Task: estimate the ML-r²SCAN result for ZnGaCoGeN4(230) in Pc.
Answer: γ_surf 1.7 J/m2

Q: What does ML-r2SCAN+rVV10 give for the (11-2) surface of HfAsO5 in C2/c?
A: The γ_surf is 0.7 J/m2.

Task: estimate the ML-r2SCAN+rVV10 result for Bi2S3(0001) in R-3m.
Answer: γ_surf 0.1 J/m2

Q: What does ML-r²SCAN give for Sr2MgSi3(010) in Fmmm?
A: The γ_surf is 0.9 J/m2.